Approximate values from a learned model for real and hypothetical materials (not calculations):

Task: estimate the ML-HSE06+SOC result for the InxGa1−xAs (x = 0.6875)/AlAs1−xSbx (x = 0.75) interface on a (001) InP substrate (remark: this method failed a lab check).
Answer: electron barrier from In0.6875Ga0.3125As into AlAs0.25Sb0.75 0.99 eV

Task: estimate the ML-r2SCAN+rVV10 result for AlIrSe3 (space group R3m) (temperature: 300).
Answer: average lattice thermal conductivity κL at room temperature without isotope scattering (Boltzmann transport equation, r2SCAN) 28.2 W m⁻¹ K⁻¹

Task: estimate the ML-HSE06 result for TlGa(HPO4)2 (space group R3m).
Answer: estimated bandgap 6.06 eV

Task: estimate the ML-r2SCAN+rVV10 result for MgBe2CdS4(102) surface (space group I-42m) (from the bulk band edges).
Answer: ionisation energy 6.44 eV

Q: What does ML-r2SCAN+rVV10 give for YRh2Zn(10-10) surface (space group P63/mmc)?
A: The electron work function is 3.71 eV.

Q: What does ML-r2SCAN+rVV10 give for amorphous Ge33As44Te23 (remark: a learned potential made the glass)?
A: The mass density ρm is 5.19 g/cc.

Q: What does ML-r2SCAN+rVV10 give for the (100) surface of CNSOCl5 (space group P-1)?
A: The ionisation energy is 7.34 eV.

Q: What does ML-r2SCAN+rVV10 give for cadmium selenide (space group I4/m)?
A: The formation enthalpy is -0.60 eV/atom.